formula; space group; case; theory; remark; result
Sr3H3S3I2Br; No. 9; -; an ML model of an optimally tuned hybrid with spin-orbit coupling; -; predicted E_g 5.94 eV
Sb2Te2Se (0001) with a CuMnAs (110) overlayer; -; -; ML-r2SCAN+rVV10 with HSE06 band edges; this method failed a lab check; n-type Schottky barrier -0.31 eV
amorphous Ti38Al25Si19Y18 oxide; -; -; ML-r2SCAN with HSE06's shift; "a learned potential made the glass; this method failed a lab check"; predicted optical gap E_opt from Tauc extrapolation 4.42 eV
ScAl4B4PO16; Pnnm; at 300 K; ML-r²SCAN; -; monoisotopic lattice thermal conductivity 15.6 W m-1 K-1
MnCr3(PO4)4; Pm; -; ML-r2SCAN+U; -; K_0 77 GPa
ErSb on 3C-SiC(001); -; -; ML-r²SCAN; -; γ_int 2.18 J/m2
CsC7Te; No. 148; -; ML-r²SCAN; -; resistivity ρ at 300 K 11.8 μΩ·cm
yttrium oxyfluoride (YOF); No. 70; (0 1 1) surface plane; ML-r²SCAN; -; E_vac − E_VBM 6.52 eV
ZrPtGe2; No. 129; -; ML-r²SCAN; -; plasma frequency 4.28 eV
Y18Zr6Ge6Te3Se11; No. 13; -; ML-r²SCAN; -; E_f -1.57 eV atom⁻¹
PbTi0.25Hf0.75O3/LaScO3 heterojunction (substrate: LaAl0.5Y0.5O3(001)); -; -; an ML model of a dielectric-dependent hybrid + spin-orbit coupling; this method failed a lab check; valence band offset E_v(PbHf0.75Ti0.25O3) − E_v(LaScO3) 0.89 eV
a-Al26.1Y14.8Sc4O30.3N24.8; -; -; ML-r2SCAN+rVV10; a learned potential made the glass; formation energy -2.56 eV atom⁻¹
Cd4Al6O12S; No. 1; -; ML-HSE06; -; predicted E_g 3.87 eV
Zr8Si5C2SeSO; No. 215; -; ML-r²SCAN; -; E_f -1.17 eV atom⁻¹
amorphous As88Bi12 oxide; -; -; ML-r2SCAN+rVV10; a learned potential made the glass; Young's modulus 44.3 GPa
Ag2Hg2RhV3O12; P-1; -; ML-r²SCAN; -; predicted E_g 1.31 eV
amorphous germanium-silicon-tellurium-selenium (16 at.% Ge, 7 at.% Si, 45 at.% Te and 32 at.% Se); -; -; ML-r2SCAN+rVV10; a learned potential made the glass; mass density ρ_m 4.74 g/cm³
a-Ti15.5Zr11Ta5.8O67.6; -; -; ML-r2SCAN+rVV10; a learned potential made the glass; formation energy -3.37 eV atom⁻¹
amorphous As13S87; -; -; ML-r2SCAN+rVV10; a learned potential made the glass; Young's modulus 10.6 GPa
amorphous germanium-arsenic-tellurium-selenium (42 at.% Ge, 25 at.% As, 20 at.% Te and 13 at.% Se); -; -; ML-r2SCAN+D3; a learned potential made the glass; formation energy 0.04 eV atom⁻¹
Li2SeHI; No. 166; -; ML-r2SCAN+rVV10; -; G-modulus 6.5 GPa
Zn2Be3Se3Te2; Cmcm; -; ML-HSE06; -; predicted E_g 2.97 eV
Ba6Nb2O11; P1; -; ML-r2SCAN+rVV10; -; G-modulus 38.5 GPa
tin (Sn); No. 227; dilute Si impurity; ML-r²SCAN; -; solution energy relative to the elemental solute 0.75 eV